Properties predicted by machine learning for possibly hypothetical materials (not simulated directly)

Formula, Symmetry, Functional, Hole mass [m_e]
BeSi2O5, "P2/c, monoclinic", ML-DFT-r2SCAN, 5.0